- Li5Sc2TaSb16O32 (space group C222): ML-DFT (r2SCAN) electronic dielectric permittivity εel (r2SCAN meta-GGA) 4.68
- barium molybdate (BaMoO4) (space group No. 14): ML-DFT (r2SCAN) high-frequency relative permittivity 3.32
- K2MnSnTe4 (space group Fddd): ML-r2SCAN+rVV10 and PBEsol+U high-frequency relative permittivity 7.23
- copper vanadium telluride (Cu3VTe4) (space group No. 215): ML-HSE06, on the structure from r2SCAN high-frequency dielectric constant (HSE06) 9.3
- Ga7AgTe3SeS7 (space group R-3m): ML-hybrid DFT (HSE06) high-frequency relative permittivity 6.63
- ThHf2Te6 (space group P-31m): ML-DFT (r2SCAN) electronic dielectric permittivity εel (r2SCAN meta-GGA) 10.5
- NaMn6O8(PO4) (space group No. 142): ML-hybrid DFT (HSE06) high-frequency relative permittivity 4.95
- Bi2MgGeO6 (space group No. 146): ML-DFT (r2SCAN) high-frequency relative permittivity 5.24
- NaGa2ReAs2O12 (space group No. 111): ML-DFT (r2SCAN) electronic dielectric permittivity εel (r2SCAN meta-GGA) 4.21
- KBaPbF5 (space group P3m1): ML-r2SCAN+U and HSE06 high-frequency relative permittivity 2.41
- Cs2SiP2 (space group No. 72): ML-r2SCAN and r2SCAN+rVV10 high-frequency relative permittivity 5.21
- Bi2O(SeO4)2 (space group Cmc21): ML-DFT (r2SCAN) high-frequency relative permittivity 4.05